Output of a DFT surrogate for possibly hypothetical materials (not first-principles results).

film of In3Sb on a-ZrO2 by ML-r2SCAN (remark: a learned potential made the glass; this method failed a lab check) -> effective workfunction Φ_eff 4.08 eV
film of largely disordered Ti3W on a-ZrO2, with 7 interfacial O atoms per nm² by ML-r2SCAN (remark: a learned potential made the glass; this method failed a lab check) -> effective workfunction Φ_eff 3.66 eV
film of Bi3Co on a-ZrO2 by ML-r2SCAN (remark: a learned potential made the glass; this method failed a lab check) -> effective workfunction Φ_eff 4.37 eV
film of crystalline Ru3Pd on a-Al2O3, with 4.5 interfacial O atoms per nm² by ML-r2SCAN (remark: a learned potential made the glass; this method failed a lab check) -> effective workfunction Φ_eff 5.70 eV
film of largely disordered Tl3Mg on a-ZrO2, with 2 interfacial O atoms per nm² by ML-r2SCAN (remark: a learned potential made the glass; this method failed a lab check) -> effective workfunction Φ_eff 4.11 eV
film of YAg on a-Al2O3 by ML-r2SCAN (remark: a learned potential made the glass; this method failed a lab check) -> effective workfunction Φ_eff 3.44 eV
film of crystalline Zr3WN4 on a-ZrO2 by ML-r2SCAN (remark: a learned potential made the glass; this method failed a lab check) -> effective workfunction Φ_eff 3.53 eV
film of Rh3Zn on a-HfO2 by ML-r2SCAN (remark: a learned potential made the glass; this method failed a lab check) -> effective workfunction Φ_eff 4.48 eV
Be3Ni on amorphous SiO2 by ML-r2SCAN (remark: a learned potential made the glass; this method failed a lab check) -> effective workfunction Φ_eff 3.92 eV
film of Rh3Cr on a-SiO2 by ML-r2SCAN (remark: a learned potential made the glass; this method failed a lab check) -> effective workfunction Φ_eff 4.51 eV
Fe3Ni on amorphous Al2O3 by ML-r2SCAN (remark: a learned potential made the glass; this method failed a lab check) -> effective workfunction Φ_eff 4.38 eV
film of La3Ca on a-Al2O3 by ML-r2SCAN (remark: a learned potential made the glass; this method failed a lab check) -> effective workfunction Φ_eff 3.34 eV
film of crystalline MoWC2 on a-Al2O3 by ML-r2SCAN (remark: a learned potential made the glass; this method failed a lab check) -> effective workfunction Φ_eff 4.19 eV
crystalline Pt3Ni on amorphous HfO2 with 2 O/nm² between them by ML-r2SCAN (remark: a learned potential made the glass; this method failed a lab check) -> effective workfunction Φ_eff 5.58 eV
film of CdNi on a-ZrO2 by ML-r2SCAN (remark: a learned potential made the glass; this method failed a lab check) -> effective workfunction Φ_eff 3.89 eV
film of Ba3Ag on a-Al2O3 by ML-r2SCAN (remark: a learned potential made the glass; this method failed a lab check) -> effective workfunction Φ_eff 3.26 eV
film of LuPt on a-HfO2, with 2 interfacial O atoms per nm² by ML-r2SCAN (remark: a learned potential made the glass; this method failed a lab check) -> effective workfunction Φ_eff 3.68 eV
film of PbCr on a-Al2O3 by ML-r2SCAN (remark: a learned potential made the glass; this method failed a lab check) -> effective workfunction Φ_eff 4.25 eV
film of Ta3Re on a-Al2O3 by ML-r2SCAN (remark: a learned potential made the glass; this method failed a lab check) -> effective workfunction Φ_eff 3.89 eV
crystalline Ta3ZrC4 on amorphous HfSiO4 with 2 O/nm² between them by ML-r2SCAN (remark: a learned potential made the glass; this method failed a lab check) -> effective workfunction Φ_eff 5.10 eV
RhTi on amorphous HfO2 by ML-r2SCAN (remark: a learned potential made the glass; this method failed a lab check) -> effective workfunction Φ_eff 3.82 eV
crystalline HfNbN2 on amorphous ZrO2 by ML-r2SCAN (remark: a learned potential made the glass; this method failed a lab check) -> effective workfunction Φ_eff 3.82 eV
film of YSi on a-Al2O3, with 7 interfacial O atoms per nm² by ML-r2SCAN (remark: a learned potential made the glass; this method failed a lab check) -> effective workfunction Φ_eff 3.54 eV
film of crystalline TaPbN2 on a-HfSiO4, with 7 interfacial O atoms per nm² by ML-r2SCAN (remark: a learned potential made the glass; this method failed a lab check) -> effective workfunction Φ_eff 5.10 eV